Estimates, from a fitted model

compound | ML-estimated band-gap energy [eV]
triclinic copper selenate (P-1) | 2.66
CuS6V3 | 0.30
Ba1.5Mg0.5ZnWO6 | 3.69
SrCdGeSe4 | 2.45
ReTeSe0.9S0.1 | 0.81
monoclinic Zr4Fe2O11 (C2/c) | 2.46
Fe4Si(SO)4 | 1.42
Yb1.8Er0.2Ir2O7 | 0.59
Zn0.9Sc0.1GeN2 | 3.20
orthorhombic Sb0.21Bi0.79SI (Pnma) | 1.61
Eu2GeAs2 | 0.67
Ga1.95Al0.05S3 | 3.06
Dy0.95Tm0.05In3S6 | 1.20
Ti0.1Co2.9O4 | 1.56
orthorhombic Sn2SbS0.83Se1.17I3 (Cmcm) | 1.54
KPr2Ag3Se5 | 1.67